According to ML-r²SCAN with HSE06's shift, melt-quenched amorphous Ge15S45Te40 (remark: a learned potential made the glass; this method failed a lab check) has an estimated Tauc gap of 0.94 eV.

At the ML-r²SCAN+U level, monoclinic MgMo3F20 (C2/m, #12) (temp. 300 K) shows a phonon thermal conductivity of the isotopically pure crystal of 0.67 W m⁻¹ K⁻¹.

At the ML-r²SCAN+rVV10 level, the cadmium (0001)–gallium selenide monolayer interface shows an unrelaxed work of separation W_sep of 0.34 J/m2.

According to ML-r²SCAN, In2W2O5 (P-1) has an estimated bandgap of 0.00 eV.

According to ML-r²SCAN+rVV10, Pt3Sn(111) on Zr-ended SrZrO3(010) (orthorhombic perovskite structure) (remark: this method failed a lab check) has a work of separation (WoS) of 1.22 J/m2.

According to ML-r²SCAN+rVV10 with HSE06 band edges, strontium titanate (110) (Pm-3m) grown on Sr2ZnN2 (001) (I4/mmm), coincidence cell 2 has a valence band offset (SrTiO3 relative to Sr2ZnN2) of -2.96 eV.

At the ML-r²SCAN+rVV10 level, C11H17ClNi (P-1) shows a formation energy of -0.11 eV/atom.

According to ML-HSE06, the point defect Zr_La in tetragonal lanthanum niobate (I41/a, #88) (remark: further charges may be stable) has a (+1/0) defect level above the top of the valence band of 4.68 eV.

According to ML-r²SCAN with HSE06 band edges, the point defect V_O in monoclinic Ti3O3N2 (Cm, #8) (remark: further charges may be stable) has a (+1/0) defect level above the top of the valence band of 2.86 eV.

According to ML-r²SCAN+rVV10 with HSE06 band edges, antimony (0001)/Zr-terminated strontium zirconate (101) has an electron injection barrier of 2.84 eV.

According to ML-r²SCAN+rVV10, two-layer SiSb2Cl4 (remark: this method failed a lab check) has an interlayer separation energy of 0.192 J/m2.

At the ML-HSE06 + spin-orbit coupling level, GaSb/In0.1875Al0.8125As on InP(001) (remark: this method failed a lab check) shows a conduction band offset (In0.1875Al0.8125As relative to GaSb) of -0.15 eV.

According to ML-r²SCAN+rVV10 with HSE06 band edges, the point defect Au_Cu in tetragonal CuGa2AsTe2 (I-4m2, #119) (under the most favorable growth conditions for the defect) (remark: further charges may be stable) has a ΔHf (EF = E_VBM + Eg/2) of 0.46 eV.

According to ML-r²SCAN, tetragonal W2RuB2 (P4/mbm, #127) has a plasma energy of 4.60 eV.

At the ML-r²SCAN with HSE06 band edges level, V on La's site in LaV2O6(IO3) (Pbcm) (remark: further charges may be stable) shows a (+1/0) defect level above the top of the valence band of 2.23 eV.

At the ML-r²SCAN level, hexagonal Mg3Ir2PtIn3 (P-62m, #189) shows an estimated bandgap of 0.00 eV.

At the ML-r²SCAN on a learned potential's paths level, migration of the rhodium vacancy in tetragonal Rh7ZnAs2 (I4/mmm, #139) (path: the easiest) shows a migration energy of 1.57 eV.

At the ML-r²SCAN+rVV10 level, melt-quenched amorphous C0.67Si0.33 (ρ = 2.531 g/cm³) (remark: a learned potential made the glass) shows an elastic modulus (E) of 225 GPa.

According to ML-r²SCAN, tetragonal ordered Hg0.5Zn0.5S (I-42d, #122) has a high-frequency dielectric constant of 7.06.

According to ML-r²SCAN with HSE06 band edges, the point defect Cl_O in orthorhombic ordered Cd0.5Zn0.5O (Pna21, #33) (remark: further charges may be stable) has a (+1/0) defect level above the top of the valence band of 1.57 eV.

According to ML-r²SCAN on a learned potential's paths, interstitial lithium diffusion in tetragonal ZrLi5Si (P4/mmm, #123) (path: the easiest) has a migration energy of 0.14 eV.

At the ML-r²SCAN level, an orthorhombic LaCa5Sn2(130) slab (Immm, #71) shows a work function of 2.84 eV.

At the ML-HSE06 level, cubic B4(SO3)S (P213, #198) shows an estimated bandgap of 4.48 eV.

According to an ML model of the study of adsorption in HSE06 (starting from r²SCAN's structures), a tetragonal ScNi2P2(111) slab (P4/nmm, #129) has a HSE06 adsorption energy of H of -0.29 eV.